Estimates, from a fitted model

Columns: ML-estimated bulk modulus [GPa]; ML-estimated formation enthalpy per atom [eV/at.]; ML-estimated total thermal conductivity [W/mK]
Sc$_2$Mn: 66, -0.15, 4.24
AgZrS$_2$: 74, -1.26, 2.88
Nb$_4$GaO$_8$: 186, -2.58, 2.36
Rb$_{0.91}$K$_{1.09}$MgC$_2$O$_6$: 49.0, -2.15, 1.99
Nd$_2$OsO$_5$ [#85]: 149, -2.80, 3.01
Ca$_{0.08}$Eu$_{0.92}$Ge$_3$Au: 74, -0.48, 12.0
NaTiF$_5$: 28.6, -3.43, 2.17
HfSiMo$_2$O$_{10}$: 65, -2.58, 2.86
CoO3Sc: 215, -2.59, 7.3
LiSb$_3$: 31.5, -0.21, 11.2
Sr$_2$CdCu$_2$(BiO$_4$)$_2$ [#139]: 80, -1.68, 1.86
Tb$_3$V$_6$FeO$_{21}$: 94, -2.77, 2.76
CaNb$_4$O$_{11}$: 167, -3.00, 2.46
Ba$_2$Cu$_3$Cl$_{1.95}$Br$_{0.05}$O$_4$ [#139]: 50, -1.79, 3.21
LiSc0.99Cr0.01GeO4: 123, -2.81, 4.74
Co$_8$RuSe$_8$: 86, -0.33, 2.76
SnBiBrO$_2$: 54, -1.34, 1.03
Sr$_2$FeReO$_6$: 174, -2.42, 2.91
SrMg$_3$TiF$_{12}$: 66, -3.82, 2.39
Cs$_2$NiBr$_4$ [#62]: 12.3, -1.48, 0.53
PdSc$_2$ [#194]: 93, -0.69, 11.1
Mg$_{0.99}$Al$_{1.998}$Cr$_{0.002}$Zn$_{0.01}$O$_4$: 199, -3.42, 14.1
NH4As4O6Cl: 25.0, -0.98, 1.42
Hf$_{0.46}$Ru$_{0.54}$GeO$_4$: 170, -2.12, 4.14
YbDyP2O8: 141, -3.30, 5.00
ScFe2B2C: 192, -0.49, 19.2
VPt$_3$O: 230, -0.78, 10.1
Cl$_2$RhO$_3$: 30.4, -0.47, 5.4
ZnBi$_2$O$_4$: 57, -1.36, 1.60
CePt$_2$Al$_2$C: 157, -0.92, 12.7
Rb2SeBr6: 16.1, -1.03, 0.56
I5P: 8.5, -0.08, 0.79